Machine-learning estimates (not simulated directly).

ML-r²SCAN run on TbPdSb2 (No. 129) finished: cohesive energy = 4.22 eV/atom
ML-r2SCAN+rVV10 run on Na2Ga2SiTe5 (No. 12) finished: cohesive energy = 3.09 eV/atom